{"compound": "Ni3Fe2O6", "space_group": "C2/m", "method": "ML-r²SCAN+U", "magnetic moment per atom [μ_B/atom]": 0.00}
{"compound": "Be2SiTe3", "space_group": "Imm2, #44", "method": "ML-r²SCAN + SOC", "magnitude of the conduction-band spin splitting [meV]": 1}
{"compound": "Sn(100) [I41/amd] deposited on GeO2(101) [P42/mnm]", "method": "ML-r²SCAN+rVV10", "shortest interfacial contact distance [angstrom]": 2.2}
{"compound": "ZnCr2O7", "space_group": "P-3m1", "method": "ML-DFT (r2SCAN)", "density [g cm⁻³]": 3.2}
{"compound": "PtBi–Si(001) interface", "method": "ML-r²SCAN with HSE06 band edges", "remark": "this method failed a lab check", "p-type SBH [eV]": 0.4}
{"compound": "PdIr4Fe5", "space_group": "Cmmm, #65", "method": "ML-DFT (r2SCAN)", "largest atom-resolved magnetic moment [μB]": 3.3}
{"compound": "Al2CO", "space_group": "I-42d, #122", "method": "ML-DFT (r2SCAN)", "predicted ∂E_g/∂(ln V) [eV]": -1.3}
{"compound": "CoMgY", "space_group": "R-3m, #166", "method": "ML-DFT (r2SCAN)", "ρλ [×10⁻¹⁶ Ω m²]": 26}